compound, method, remark, V_th shift [V]
amorphous SiO₂/HfO₂ stack with an oxide layer whose cations are 75% gallium and 25% boron, ML-r2SCAN, a learned potential made the glass; this method failed a lab check; the HfO2 is largely crystalline, 0.097
amorphous SiO2/HfO2 with an oxide layer of 75% Li and 25% Pr, ML-r2SCAN, a learned potential made the glass; this method failed a lab check; the HfO2 is largely crystalline, -0.809
amorphous SiO2/HfO2 with an oxide layer of 50% Sc and 50% P, ML-r2SCAN, a learned potential made the glass; this method failed a lab check; the HfO2 is largely crystalline, -0.272
amorphous SiO₂/HfO₂ stack with an oxide layer whose cations are 50% boron and 50% magnesium, ML-r2SCAN, a learned potential made the glass; this method failed a lab check; the HfO2 is largely crystalline, -0.281